Estimates for ideal, clean interfaces

1. KNdTe2(10-11) on K2PtCl4(201): estimated r2SCAN+rVV10 work of separation 0.28 J/m²
2. NiSi2(111) on Cu3Au(111): estimated r2SCAN+rVV10 work of separation 2.6 J/m²
3. P6/mmm BaAg5(10-10) on R3c LiTaO3(11-20): estimated r2SCAN+rVV10 (remark: this method failed a lab check: work of separation) work of separation 1.13 J/m²
4. ZrTe3(001) on MnIr(110): estimated r2SCAN+rVV10 work of separation 1.8 J/m²
5. Pm-3m NdCd(111) on P63/mmc Cd(0001): estimated r2SCAN+rVV10 work of separation 1.59 J/m²
6. NiAl(110) on LaNi2(100): estimated r2SCAN+rVV10 work of separation 2.94 J/m²
7. Ti3B4(001) on LuPO4(110): estimated r2SCAN+rVV10 (remark: this method failed a lab check: work of separation) work of separation 1.39 J/m²
8. P4/mmm TaRu(110) on Pmmn Cu3Al(021): estimated r2SCAN+rVV10 work of separation 4.03 J/m²